Task: estimate the ML-r2SCAN result for Zr5Ir4Zn in P4/mmm, No. 123.
Answer: wavelength (dip in reflectance) 431 nm

Q: What does ML-r2SCAN give for Y8Hf3AsSe4S6 in C2, No. 5?
A: The interband ε2 (3 eV) is 3.53.

Q: What does ML-r2SCAN+U give for Sr4MgO6 in R-3c, No. 167?
A: The longitudinal sound speed is 5.77 km/s.

Task: estimate the ML-r2SCAN result for SrCuInF7 in C2/c, No. 15 (temperature: 300 K).
Answer: lattice thermal conductivity in 100 nm grains 1.36 W/(m K)

Q: What does ML-r2SCAN give for SrMn8Ni6Ge3 in Immm?
A: The elastic constant (C13) is 60 GPa.

Q: What does ML-r2SCAN give for Sr2CoInN in P4/mmm, No. 123?
A: The rms Fermi velocity is 4.06 ×10⁵ m/s.

Task: estimate the ML-r2SCAN result for Si6AuTi in P-6m2, No. 187.
Answer: volume 16.6 Å³/atom

Task: estimate the ML-r2SCAN result for Rb3Fe2AuO6 in Pc, No. 7.
Answer: r2SCAN gap without the coupling 2.04 eV